# A fitted model's guesses for possibly hypothetical materials

Calculations on CuTlPTeSe₂ [P2₁/c] with ML-HSE06 yield a real part of the refractive index of 2.92.
With ML-HSE06, we obtain for BaMnS₂O₈ [C2/m] a real part of the refractive index of 1.585.
With ML-r2SCAN, we obtain for SP₂ [Pna2₁] a real part of the refractive index of 2.73.
Calculations on the zinc gallium aluminum oxide ZnGaAlO₄ [P4₁22] with ML-r2SCAN yield a real part of the refractive index of 1.88.
Calculations on the calcium tin fluoride CaSnF₅ [C2/c] with ML-r2SCAN+U and HSE06 yield a real part of the refractive index of 1.456.
With ML-HSE06, we obtain for ordered Ba₀.₈Ca₀.₂F₂ [I4/m] a real part of the refractive index of 1.488.
With ML-r2SCANh, of the electrons alone, at long wavelengths, we obtain for RbLiSn2Te3 [P63mc] a real part of the refractive index of 3.18.
Calculations on NaP₄N₇ [Pnma] with ML-HSE06 yield a real part of the refractive index of 1.94.
Calculations on CdF2 [Cc] with ML-HSE06 yield a real part of the refractive index of 1.583.
Calculations on the titanium hafnium oxide Ti₂HfO₆ [Pnma] with ML-HSE06, of the electrons alone, at long wavelengths yield a real part of the refractive index of 2.31.
Calculations on the cadmium silver tin phosphide Cd₁₀Ag₆SnP₄₄ [Pnma] with ML-HSE06 yield a real part of the refractive index of 3.12.
With ML-HSE06, we obtain for GaNi₂SbO₆ [R3] a real part of the refractive index of 2.05.